Task: estimate the ML-r2SCAN result for Se dissolved in Ni at 850 K.
Answer: free energy of segregation to grain boundaries -0.9 eV

Task: estimate the ML-r2SCAN+D4 result for B2VS6 (space group P-31m).
Answer: bulk modulus 37 GPa

Q: What does ML-r2SCAN give for CaLaScAl8Sn (space group P4/nmm)?
A: The shear modulus is 46 GPa.

Task: estimate the ML-r2SCAN+rVV10 with HSE06 band edges result for Li on Zn's site in AgCuZnSiTe4 (space group I-4) (in the growth that favours it most) (remark: further charges may be stable).
Answer: formation energy with Fermi level in mid gap -0.1 eV

Q: What does ML-r2SCAN+rVV10 give for amorphous Si49Na20P16Ni15 oxide (remark: a learned potential made the glass)?
A: The density is 2.6 g/cm³.

Q: What does ML-RPBE give for a (100)-oriented surface of PbSr3SeS3 (space group P4/mmm)?
A: The adsorption energy of H by RPBE is 1.3 eV.

Task: estimate the ML-r2SCAN+rVV10 with HSE06 band edges result for Fm-3m Au(111) on Pmc21 AlInN2(010) [wurtzite (10-10)] (remark: this method failed a lab check).
Answer: electron barrier 1.0 eV

Task: estimate the ML-r2SCAN+rVV10 with HSE06 band edges result for the Ti(0001)/single-layer PtTe2 junction (remark: this method failed a lab check).
Answer: electron barrier 1.1 eV

Task: estimate the ML-r2SCAN result for Zn4Ir3Ni (space group I4/mmm).
Answer: energy of formation -0.2 eV per atom

Task: estimate the ML-HSE06 result for a (110)-oriented surface of SnNaPO4 (space group Pnma) (from the bulk band edges).
Answer: ionization potential 6.5 eV

Task: estimate the ML-r2SCAN with HSE06 band edges result for a native P interstitial in ordered Ga0.5Al0.5P (space group R3m) (under the most favorable growth conditions for the defect) (remark: further charges may be stable).
Answer: formation energy with Fermi level in mid gap 3.7 eV

Q: What does ML-r2SCAN give for amorphous Co77P17Hf6 (remark: a learned potential made the glass)?
A: The density is 8.9 g/cm³.

Task: estimate the ML-r2SCAN+U result for a (11-20)-oriented surface of MnCuN2 (space group R-3m) (from the bulk band edges).
Answer: ionization potential 5.0 eV

Task: estimate the ML-r2SCAN+rVV10 result for hexagonal WSe2(0001)/scheelite CaWO4(001) (remark: this method failed a lab check).
Answer: work of separation 0.3 J/m²

Q: What does ML-r2SCAN and HSE06 give for MgBeV4P2O16 (space group P21/m)?
A: The electronic permittivity is 3.7.

Q: What does ML-r2SCAN+rVV10 with HSE06 band edges give for α-Al(111)/orthorhombic KCuO2(110) (remark: this method failed a lab check)?
A: The electron barrier is 0.5 eV.

Q: What does ML-HSE06 give for a (010)-oriented surface of Ge12H6CaAg4O2S (space group P21/m) (from the bulk band edges)?
A: The ionization potential is 4.6 eV.

Task: estimate the ML-HSE06 + spin-orbit coupling result for the Al0.25Ga0.75As0.5P0.5–SiGe (71.875% Ge) heterointerface, (110) orientation, at the in-plane lattice constant of Si (remark: this method failed a lab check).
Answer: electron barrier from the first layer into the second -0.2 eV

Q: What does ML-r2SCAN give for a (110)-oriented surface of LiSi2As3 (space group Cmc21) (from the bulk band edges)?
A: The ionization potential is 5.0 eV.

Q: What does ML-r2SCAN, quasi-harmonic to first order give for GaEr3C (space group Pm-3m)?
A: The mean linear thermal expansion at 300 K by r2SCAN is 8 10⁻⁶/K.

Task: estimate the ML-r2SCAN with HSE06 band edges result for a vanadium-site vacancy in VBiO4 (space group P21/c) (remark: further charges may be stable).
Answer: transition level above valence band (+1/0) 1.3 eV

Task: estimate the ML-r2SCAN+rVV10 result for a (100)-oriented surface of luzonite-type In0.25Ga0.75As.
Answer: ionization potential 5.1 eV

Q: What does ML-r2SCAN give for a (131)-oriented surface of Ta3Si3C (space group Cmcm)?
A: The work function is 4.3 eV.

Task: estimate the ML-r2SCAN with HSE06's shift result for amorphous Al0.34Hf0.26Zr0.23Si0.17Ox (remark: a learned potential made the glass; this method failed a lab check).
Answer: estimated Tauc gap 5.6 eV